Machine-learning estimates, not calculations

ML-r2SCAN+rVV10 run on hexagonal ScB₂(10-11) deposited on orthorhombic Pd₃S(001) finished: work of separation = 3.3 J m-2
ML-r2SCAN+rVV10 run on orthorhombic Ba₂ZnSb₂(110) deposited on phase III KNO₃(11-20) finished: work of separation = 0.5 J m-2
ML-r2SCAN+rVV10 run on fcc Au(100) deposited on Heusler Co₂MnSn(110) finished: work of separation = 2.8 J m-2
ML-r2SCAN+rVV10 run on hexagonal Mg(10-11) deposited on γ-Li₃PO₄(100) (remark: this method failed a lab check: work of separation) finished: work of separation = 0.4 J m-2
ML-r2SCAN+rVV10 run on orthorhombic HfSi₂(021) deposited on α-Pt₂Si(112) finished: work of separation = 2.8 J m-2
ML-r2SCAN+rVV10 run on orthorhombic PtGe₂(110) deposited on cubic KMgF₃(100) (remark: this method failed a lab check: work of separation) finished: work of separation = 0.3 J m-2
ML-r2SCAN+rVV10 run on orthorhombic ScGe(001) deposited on ferroelectric orthorhombic HfO₂(100) (remark: this method failed a lab check: work of separation) finished: work of separation = 1.7 J m-2
ML-r2SCAN+rVV10 run on tetragonal TiAlN₂(001) [rock salt (100)] deposited on tetragonal PdHg(101) finished: work of separation = 2.3 J m-2
ML-r2SCAN+rVV10 run on rhombohedral MoB₂(10-11) deposited on bcc W(110) finished: work of separation = 6.5 J m-2
ML-r2SCAN+rVV10 run on cubic Ir₃Ge₇(110) deposited on cubic AuZn(110) finished: work of separation = 2.4 J m-2
ML-r2SCAN+rVV10 run on rhombohedral MoB₂(10-14) deposited on cubic Cu₃TaS₄(100) (remark: this method failed a lab check: work of separation) finished: work of separation = 1.3 J m-2
ML-r2SCAN+rVV10 run on tetragonal CsN₃(112) deposited on tetragonal FeGa₃(101) finished: work of separation = 0.7 J m-2
ML-r2SCAN+rVV10 run on tetragonal WSi₂(001) deposited on cubic YB₆(110) finished: work of separation = 3 J m-2
ML-r2SCAN+rVV10 run on orthorhombic Sr₂Si(001) deposited on trigonal La₂O₂S(01-11) finished: work of separation = 0.7 J m-2
ML-r2SCAN+rVV10 run on tetragonal NbAs(001) deposited on CsCl-type TmTl(100) finished: work of separation = 3.2 J m-2
ML-r2SCAN+rVV10 run on cubic HfN(100) deposited on tetragonal PtS(101) (remark: this method failed a lab check: work of separation) finished: work of separation = 2.7 J m-2
ML-r2SCAN+rVV10 run on C2/m Hf2Te(100) on P63/mmc Co(10-10) finished: work of separation = 2.8 J m-2
ML-r2SCAN+rVV10 run on V(110) on top of NiGe(210) (remark: this method has passed no lab check, and failed one on pairs that react) finished: work of separation = 3.8 J m-2
ML-r2SCAN+rVV10 run on Pm-3m RuAl(111) on P-3m1 HfS2(0001) (remark: this method failed a lab check: work of separation) finished: work of separation = 1.8 J m-2
ML-r2SCAN+rVV10 run on R-3m Ge4As2Te7(0001) on I41/amd GdVO4(100) finished: work of separation = 0.3 J m-2
ML-r2SCAN+rVV10 run on orthorhombic BaPd(010) deposited on fcc Ac(100) finished: work of separation = 0.9 J m-2
ML-r2SCAN+rVV10 run on hcp Er(10-11) deposited on tetragonal Th₂N₂Te(101) (remark: this method failed a lab check: work of separation) finished: work of separation = 1.7 J m-2
ML-r2SCAN+rVV10 run on tetragonal TaP(001) deposited on hexagonal Ti₂GaC(0001) finished: work of separation = 4.7 J m-2
ML-r2SCAN+rVV10 run on trigonal Li₂CeP₂(0001) deposited on half-Heusler LiAlGe(110) finished: work of separation = 0.6 J m-2
ML-r2SCAN+rVV10 run on Fd-3m ZrW2(110) on Pm-3m HoRh(110) finished: work of separation = 3.7 J m-2
ML-r2SCAN+rVV10 run on P63/mcm Ti5Si3(0001) on P-6m2 ZrTe(10-10) finished: work of separation = 1.6 J m-2
ML-r2SCAN+rVV10 run on orthorhombic NiSi(001) deposited on cubic BeS(100) (remark: this method failed a lab check: work of separation) finished: work of separation = 1.5 J m-2
ML-r2SCAN+rVV10 run on cubic TiN(100) deposited on cubic LaPb₃(111) finished: work of separation = 1 J m-2
ML-r2SCAN+rVV10 run on α-SnWO₄(010) deposited on rock-salt LiF(100) finished: work of separation = 0.2 J m-2
ML-r2SCAN+rVV10 run on hexagonal Zn(0001) deposited on tetragonal YSi₂(103) finished: work of separation = 1.2 J m-2
ML-r2SCAN+rVV10 run on C15 HfMo₂(111) deposited on hexagonal WC(10-10) finished: work of separation = 5.6 J m-2
ML-r2SCAN+rVV10 run on δ-Ni₂Si(001) deposited on rhombohedral LiPb(11-20) finished: work of separation = 2.3 J m-2